Approximate values from a learned model for materials that may not exist (not calculations):

crystal & space group & functional & plasma frequency along the direction where it is highest [eV] \\
\hline
Ca3In2Ga2 & C2/m & ML-r2SCAN & 5.0 \\
intermetallic Sr₂Cu₂Sn & #15 & ML-r2SCAN & 1.8 \\
LaMg5Ga7 & Imm2 & ML-r2SCAN & 5.6 \\
intermetallic Mg₆Ir₂Pt & #164 & ML-r2SCAN & 4.7 \\
intermetallic Sc₆AgAl₅ & #65 & ML-r2SCAN & 2.9 \\
cobalt tin silicide (CoSnSi₂) & #123 & ML-r2SCAN & 6.3 \\
ZnSeSn₂ & #63 & ML-r2SCAN & 3.5 \\
CuWTaS4 & P4/nmm & ML-r2SCAN & 3.1 \\
zirconium bismuth germanide (ZrBiGe) & #62 & ML-r2SCAN & 4.1 \\
GaFe3Al2 & R3m & ML-r2SCAN & 3.5 \\
magnesium titanium indium selenide (MgTi₆InSe₁₂) & #123 & ML-r2SCAN+rVV10 & 1.8 \\
Mg2Pd2ZnFe & Ibam & ML-r2SCAN & 4.4 \\
intermetallic HfRhIrAl & #119 & ML-r2SCAN & 8.4 \\
Zr2Sc2Ga5Ni2 & P-4m2 & ML-r2SCAN & 3.2 \\
ZrEr3Sb2 & P63/m & ML-r2SCAN & 3.0 \\
Y2SiHo3 & I4/mmm & ML-r2SCAN & 2.5 \\
gallium cobalt nickel germanide (Ga₃Co₂Ni₁₈Ge) & #24 & ML-r2SCAN & 3.8 \\
CaLaPd₂Pt₆B₂ & #191 & ML-r2SCAN & 4.8 \\
Si₆Zn₂Al & #71 & ML-r2SCAN & 4.5 \\
Zr5Bi3 & P63/mcm & ML-r2SCAN & 3.1 \\
intermetallic Zr₃Sc₂Ti₅Pd₁₅ & #15 & ML-r2SCAN & 2.5 \\
calcium magnesium antimonide (Ca₃Mg₂Sb₄) & #12 & ML-r2SCAN+rVV10 & 1.9 \\
Ba₆Eu₂Al₃Ga₃Cu & #156 & ML-r2SCAN & 1.4 \\
La₅Zr₁₅Al₃Sn₃Pb₉ & #115 & ML-r2SCAN & 2.7 \\
MnMg3 & P63/mmc & ML-r2SCAN & 4.8 \\
intermetallic RhPd₅Zn₄ & #123 & ML-r2SCAN & 5.7 \\
aluminum gallium germanide (Al₄Ga₇Ge₅) & #35 & ML-r2SCAN & 4.9 \\
intermetallic TiSrAl₅ & #123 & ML-r2SCAN & 4.3 \\
Pd3Pt2Ga3 & Immm & ML-r2SCAN & 5.7 \\
tungsten gallium molybdenum carbide (W₄GaMoC₂) & #187 & ML-r2SCAN & 6.1 \\
iron palladium technetium phosphide (Fe₂PdTcP₂) & #26 & ML-r2SCAN & 1.9 \\
Li₈Sc₃MnIn₆Sb & #1 & ML-r2SCAN & 2.6 \\